Machine-learning estimates, not calculations

At the surrogate HSE level, Fe on Ga's site next to interstitial Ni in beta-Ga2O3 (C2/m) shows a binding energy (positive if they attract) (Fe_Ga(0) + Ni_i(+2) → Fe_Ga–Ni_i(+2)) of 0.06 eV.

According to ML-HSE, the iodine-copper pair (I_C–Cu_i) in 4H-silicon carbide has a binding energy (positive if they attract) (I_C(+1) + Cu_i(-1) → I_C–Cu_i(0)) of 1.26 eV.